Surrogate-model predictions

1. ZrTe(10-11)/CoGe(100) interface: ML-r2SCAN+rVV10 work of separation 2.61 J/m^2
2. TaSb2(20-1)/Ti3Al(10-10) interface: ML-r2SCAN+rVV10 work of separation 3.03 J/m^2
3. Cu2SnTe3(010)/CuAl2(110) interface: ML-r2SCAN+rVV10 work of separation 0.95 J/m^2
4. ScGe(001)/LuIr2(111) interface: ML-r2SCAN+rVV10 work of separation 3.47 J/m^2
5. KDyS2(0001)/Ba2ZnN2(101) interface: ML-r2SCAN+rVV10 work of separation 0.99 J/m^2
6. P63/mmc Ti2GaC(10-10) on Fm-3m PbTe(100): ML-r2SCAN+rVV10 (remark: this method failed a lab check: work of separation) work of separation 1.28 J/m^2
7. YAg(110)/ZnPtF6(01-12) interface: ML-r2SCAN+rVV10 (remark: this method failed a lab check: work of separation) work of separation 5.61 J/m^2
8. Ce(111) on LaGaO3(120) (orthorhombic perovskite structure): ML-r2SCAN+rVV10 (remark: this method failed a lab check: a work of adhesion's change between two substrates) work of separation 2.47 J/m^2